Estimates, from a fitted model

For each compound: ML-estimated formation enthalpy [eV atom⁻¹]; ML-estimated thermal conductivity [W/(cm K)]; ML-estimated point of fusion [kelvins]; ML-estimated Debye temperature [K]
Tl2S3: -0.24, 0.0074, 660, 142
LiNi3: -0.08, 0.64, 1300, 414
YPd: -0.86, 0.476, 1700, 244
Cr6Fe4Si3Se14S2: -0.61, 0.0188, 1300, 249
K2Ca3Ta2Ti3S15: -1.61, 0.0092, 1300, 268
HfMnPd: -0.52, 0.095, 1700, 259
EuAl6: -0.25, 0.140, 1200, 384
NaLu2ReO7: -2.81, 0.0159, 1700, 368
Li16.38K0.04P4: -0.63, 0.142, 1100, 585
Ga6Ge13K4: -0.17, 0.103, 780, 263
V4Pb: 0.02, 0.062, 1600, 338
ZrI4: -1.01, 0.0075, 710, 113
Tl3AuSe2: -0.30, 0.00443, 790, 105
TbHg3: -0.46, 0.208, 1100, 143
Na4CuI6: -1.17, 0.00487, 640, 129
TbBrO (P4/nmm): -3.27, 0.0308, 1600, 241